| Formula | Symmetry | Theory | Remark | Result |
|---|---|---|---|---|
| InSiGeBTe6 | P-31m | ML-HSE06+D3 | without LO-TO splitting | highest Γ-point phonon frequency 663 cm^-1 |
| MoTiPaSc2AcO12 | P-1, triclinic | ML-r2SCAN | - | E_f -3.40 eV atom⁻¹ |